Estimated by a model fitted to DFT

TaN (100) (Fm-3m) deposited on Cu3Ge (100) (Pmmn) by surrogate r²SCAN+rVV10 → work per unit area to separate the interface into two free surfaces 2.13 J m-2
Pd3S (110) (Cmcm) deposited on Li2S (110) (Fm-3m) by surrogate r²SCAN+rVV10 (remark: this method failed a lab check: work of separation) → work per unit area to separate the interface into two free surfaces 1.1 J m-2
LaMg (110) (Pm-3m) deposited on BiVO4 (11-1) (C2/c) by surrogate r²SCAN+rVV10 (remark: this method failed a lab check: work of separation) → work per unit area to separate the interface into two free surfaces 2.69 J m-2
NiSb2 (010) (Pnnm) deposited on LiTa3O8 (110) (C2/c) by surrogate r²SCAN+rVV10 (remark: this method failed a lab check: work of separation) → work per unit area to separate the interface into two free surfaces 0.4 J m-2
CaHBr (001) (P4/nmm) deposited on Sr3Ti2O7 (001) (I4/mmm) by surrogate r²SCAN+rVV10 → work per unit area to separate the interface into two free surfaces 0.38 J m-2
ZrRu (110) (Pm-3m) deposited on ZnSe (110) (F-43m) by surrogate r²SCAN+rVV10 (remark: this method failed a lab check: work of separation) → work per unit area to separate the interface into two free surfaces 2.16 J m-2
Ti3InN (110) (Pm-3m) deposited on Sn (100) (I41/amd) by surrogate r²SCAN+rVV10 → work per unit area to separate the interface into two free surfaces 3.07 J m-2
Fm-3m Ir(100) on P63/mcm Zr5Al3C(10-10) by surrogate r²SCAN+rVV10 → work per unit area to separate the interface into two free surfaces 6.15 J m-2
Zn(0001) on Al-ended LiAlO2(101) (γ-LiAlO2 structure) by surrogate r²SCAN+rVV10 (remark: this method failed a lab check: a work of adhesion's change between two substrates) → reversible work per unit area to separate the interface into two free surfaces 0.79 J m-2
P-3m1 Ce2N2Se(01-11) on C2/m As2Te3(001) by surrogate r²SCAN+rVV10 → work per unit area to separate the interface into two free surfaces 0.66 J m-2
Cmcm V2B3(010) on R-3m CaGa2As2(10-14) by surrogate r²SCAN+rVV10 (remark: this method failed a lab check: work of separation) → work per unit area to separate the interface into two free surfaces 2.17 J m-2
NiSi2 (111) (Fm-3m) deposited on Ag2BaS2 (0001) (P-3m1) by surrogate r²SCAN+rVV10 (remark: this method failed a lab check: work of separation) → work per unit area to separate the interface into two free surfaces 1.12 J m-2
WN (10-10) (P-6m2) deposited on NbIr (110) (P4/mmm) by surrogate r²SCAN+rVV10 → work per unit area to separate the interface into two free surfaces 3.34 J m-2
HfSi (001) (Pnma) deposited on Na2O (111) (Fm-3m) by surrogate r²SCAN+rVV10 (remark: this method failed a lab check: work of separation) → work per unit area to separate the interface into two free surfaces 1.81 J m-2
ThSe (100) (Fm-3m) deposited on ThRh3 (100) (Pm-3m) by surrogate r²SCAN+rVV10 → work per unit area to separate the interface into two free surfaces 4.2 J m-2
AuSn (10-10) (P63/mmc) deposited on Ba2ZnN2 (110) (I4/mmm) by surrogate r²SCAN+rVV10 (remark: this method failed a lab check: work of separation) → work per unit area to separate the interface into two free surfaces 1.2 J m-2
P63/mmc Mg(10-10) on Cmce FeSi2(010) by surrogate r²SCAN+rVV10 (remark: this method failed a lab check: work of separation) → work per unit area to separate the interface into two free surfaces 1.95 J m-2
Mo2N (100) (I41/amd) deposited on NdS (100) (Fm-3m) by surrogate r²SCAN+rVV10 → work per unit area to separate the interface into two free surfaces 2 J m-2
Cu (110) (Fm-3m) deposited on In4Te3 (010) (Pnnm) by surrogate r²SCAN+rVV10 (remark: this method failed a lab check: work of separation) → work per unit area to separate the interface into two free surfaces 0.94 J m-2
CaO (110) with a RuAl (110) overlayer by surrogate r²SCAN+rVV10 (remark: this method failed a lab check: a work of adhesion's change between two substrates) → reversible work per unit area to separate the interface into two free surfaces 1.62 J m-2
MoB2 (01−12) with a RuAl (110) overlayer by surrogate r²SCAN+rVV10 (remark: this method has passed no lab check, and failed one on pairs that react) → reversible work per unit area to separate the interface into two free surfaces 3.94 J m-2
Mo2B (001) (I4/mcm) deposited on GaAs (100) (F-43m) by surrogate r²SCAN+rVV10 (remark: this method failed a lab check: work of separation) → work per unit area to separate the interface into two free surfaces 3.6 J m-2
Pnma ZrPtGe(001) on F-43m GaAs(111)A by surrogate r²SCAN+rVV10 (remark: this method failed a lab check: work of separation) → work per unit area to separate the interface into two free surfaces 2.12 J m-2
Fm-3m Rb2Te(110) on P21/m TiS3(10-1) by surrogate r²SCAN+rVV10 → work per unit area to separate the interface into two free surfaces 0.37 J m-2